# Neural-network predictions for materials that may not exist (not simulated directly)

(112)-oriented WHfSi surface (Pnma, orthorhombic); ML-RPBE; hydrogen adsorption energy calculated with the RPBE functional -1.02 eV
(120)-oriented SnGeO3 surface (Pnma, orthorhombic), from the bulk band edges; ML-DFT (r2SCAN); ionisation energy 5.48 eV
KTaO3/BiAlxY1−xO3 (x = 0.25) on a (001) BaSn0.75Ti0.25O3 substrate; an ML model of a dielectric-dependent hybrid+SOC (remark: this method failed a lab check); valence band offset (KTaO3 relative to BiAl0.25Y0.75O3) -0.83 eV
Si5As31Se7S57 glass; ML-hybrid DFT (HSE06) (remark: a learned potential made the glass); estimated band gap excluding tail states 2.78 eV
(110)-oriented GaS2 surface (P-1, triclinic); ML-DFT (r2SCAN); ionisation energy 5.95 eV
LaYB12 (P42/n); ML-DFT (r2SCAN); plasma energy 4.49 eV
SrTiO3/CaHfO3 on a (001) NdGaO3 substrate; an ML model of a dielectric-dependent hybrid+SOC (remark: this method failed a lab check); conduction band offset (CaHfO3 relative to SrTiO3) 2.67 eV
monolayer InSe on Rh(100); ML-r2SCAN+rVV10 with HSE06 band edges (remark: this method failed a lab check); ΦBn 0.70 eV
NbFe4Zn (F-43m), (110) surface; ML-DFT (r2SCAN); E_vac − EF 4.22 eV
Ti8Sb (P-43m, cubic); ML-DFT (r2SCAN); plasma energy 1.93 eV
(110)-oriented PtHf2O6 surface (P4_2/mnm, tetragonal); ML-DFT (r2SCAN); ionisation energy 6.64 eV
GaAs0.375P0.625/AlAs0.6875P0.3125 on GaAs(001); ML-HSE06+SOC (remark: this method failed a lab check); conduction band offset (AlAs0.6875P0.3125 relative to GaAs0.375P0.625) -0.27 eV
Sc2ZnSe3S (P1, triclinic); ML-hybrid DFT (HSE06); electronic part of the relative permittivity (εel) 7.03
60.4HfO2·29.7GeO2·9.9Ta2O5 glass; ML-r2SCAN+rVV10 (remark: a learned potential made the glass); Young's modulus of elasticity 110 GPa
SrSnO3 (Pnma), Cl on O's site; ML-hybrid DFT (HSE06) (remark: further charges may be stable); (+1/0) thermodynamic transition level above the valence band edge 3.56 eV
P63/mmc Dy(0001) on P63/mmc MoS2(0001); ML-r2SCAN+rVV10 (remark: this method failed a lab check); ideal work of separation (W_sep) 1.73 J m-2
Bi2Mg2Ba (P-3m1, trigonal), potassium-for-barium substitution (K_Ba); ML-r2SCAN+rVV10 with HSE06 band edges (remark: further charges may be stable); acceptor ionization energy (0/-1) 0.01 eV
BeCN2 (I-42d, tetragonal), beryllium vacancy migration, ion charge: 2, path: the easiest; ML-HSE06 on a learned potential's paths; E_mig 1.46 eV
Fe70Ca25Nb5 glass; ML-DFT (r2SCAN) (remark: a learned potential made the glass); formation energy per atom (E_form) 0.21 eV/atom
Na6SnGePt3Se8 (R-3m, rhombohedral), aluminum-for-germanium substitution (Al_Ge); ML-r2SCAN+rVV10 with HSE06 band edges (remark: further charges may be stable); acceptor ionization energy (0/-1) 0.68 eV
Al0.71Si0.29O1.366N0.186 glass; ML-hybrid DFT (HSE06) (remark: a learned potential made the glass); estimated band gap (tail states included) 4.61 eV
Hf0.7Ta0.3O1.31N0.56/Si; ML-r2SCAN with hybrid band edges (remark: a learned potential made the glass; this method failed a lab check); conduction band offset (Hf0.7Ta0.3O1.31N0.56 relative to Si) 0.60 eV
ZnYNaTeO6 (P2_1, monoclinic); ML-DFT (r2SCAN); estimated Eg 3.14 eV
Ca2SbH (P4/nmm); ML-r2SCAN+rVV10; average electron effective mass 0.46 m0